Output of a DFT surrogate for known or invented materials (not calculations):

Within an ML model of a learned potential, melt-quenched amorphous Ga13As5Te56Se26 is found to have a density of 5.25 g/cm³.